Surrogate-model predictions

Q: What does ML-predicted r²SCAN+rVV10 give for AlF₃(0001) with an YCu₅(101̄0) overlayer (remark: this method failed a lab check: work of separation)?
A: The work of separation is 1.55 J/m2.

Q: What does ML-predicted r²SCAN+rVV10 give for Pnnm FeP2(001) on R-3 CaSnO3(0001)?
A: The work of separation is 1.13 J/m2.

Q: What does ML-predicted r²SCAN+rVV10 give for HoTe(100) with a NbPd₃(001) overlayer?
A: The work of separation is 2.48 J/m2.

Task: estimate the ML-predicted r²SCAN+rVV10 result for ScAs(100) with a hexagonal NbN(101̄2) overlayer.
Answer: work of separation 2.44 J/m2

Task: estimate the ML-predicted r²SCAN+rVV10 result for P21/m MoTe2(001) on R-3m RbTmS2(0001) (remark: this method failed a lab check: work of separation).
Answer: work of separation 0.26 J/m2

Task: estimate the ML-predicted r²SCAN+rVV10 result for CoGa₃(001) with an AuSn(101̄1) overlayer.
Answer: work of separation 2.12 J/m2

Q: What does ML-predicted r²SCAN+rVV10 give for Co₂AlSi₂(0001) with a Mo₂N(101) overlayer?
A: The work of separation is 4.26 J/m2.

Task: estimate the ML-predicted r²SCAN+rVV10 result for Ba₃V₂O₈(0001) with a VN(100) overlayer (remark: this method failed a lab check: work of separation).
Answer: work of separation 0.39 J/m2

Q: What does ML-predicted r²SCAN+rVV10 give for LaBi(100) with a fcc Co(110) overlayer?
A: The work of separation is 2.05 J/m2.

Task: estimate the ML-predicted r²SCAN+rVV10 result for Pr₂O₂Te(103) with a 1T'-MoTe₂(001) overlayer (remark: this method failed a lab check: work of separation).
Answer: work of separation 0.44 J/m2

Task: estimate the ML-predicted r²SCAN+rVV10 result for a Ce(111)/Y-terminated YB₂(0001) stack (remark: this method has passed no lab check, and failed one on pairs that react).
Answer: work of separation 1.79 J/m2

Q: What does ML-predicted r²SCAN+rVV10 give for Sc₅Ge₃(0001) with a bcc W(111) overlayer?
A: The work of separation is 4.36 J/m2.

Task: estimate the ML-predicted r²SCAN+rVV10 result for CaAg(010) with a LuRh₂(111) overlayer.
Answer: work of separation 2.7 J/m2

Task: estimate the ML-predicted r²SCAN+rVV10 result for Ta₂Si(112) with a Ta₂N(0001) overlayer.
Answer: work of separation 5.34 J/m2

Task: estimate the ML-predicted r²SCAN+rVV10 result for Fm-3m KF(100) on Fd-3m ZnAl2O4(100).
Answer: work of separation 0.95 J/m2

Task: estimate the ML-predicted r²SCAN+rVV10 result for F-43m ScPtSb(110) on R-3m RbLaO2(10-14).
Answer: work of separation 0.84 J/m2